Estimates, from a fitted model

Columns: ML-estimated dielectric constant; ML-estimated formation enthalpy [eV per atom]; ML-estimated heat conductivity [W/(m K)]
F3I | 5.3 -1.3 1.14
Cr2EuLiO8 (#34) | 9.6 -2.3 2.68
As3NbO15Sr5 | 11.4 -2.7 1.49
Cu3O12Sc4Sr3 | 15.4 -2.9 3.80
B2Li2O5 | 5.9 -2.5 3.80
BaCa2O7Si2 | 10.9 -3.4 1.96